Estimates, from a fitted model

Columns: ML-estimated average volume per atom [Å³ per atom]; ML-estimated heat of formation [eV atom⁻¹]; ML-estimated melting point [kelvins]
K5Gd3Cr2S6O31: 14.1 -2.19 1000
BaNdV2O5: 12.9 -3.01 2100
K2LiCaVTe5: 33 -1.00 950
Tl2PbO3: 18.6 -0.87 920
Ca3K2Al2F14: 14.0 -3.94 1300
MnSb6O8Cl4: 19.3 -1.43 810
Yb8Cd3: 34 -0.25 950
Na2SiTeO6: 11.6 -2.13 1400
CaPO3: 13.3 -3.02 1500
CuBiC2N6: 14.6 0.47 720
KH2C3ClO3: 13.1 -0.90 500
BiGdMo2O9: 14.6 -2.27 1400
CsTaWSe6: 30 -0.74 1200
SbSe2Cl6 (P-1): 29 -0.61 390
K3Nb2Se11: 29 -0.84 900
Te4OI6: 37 -0.26 510
RbF·2H2O: 11.7 -1.50 510
BiSe0.43S0.57: 28 -0.31 920
YFe3Ni3Ge6: 14.1 -0.37 1300
ordered Cs0.5K0.5PSe4: 31 -0.56 730
P10Gd7Pd: 21 -1.40 1700
Sr2GeP2: 26 -0.99 1400
FeC6N9: 14.6 0.32 650
RbTmSb4O12: 13.8 -2.05 1700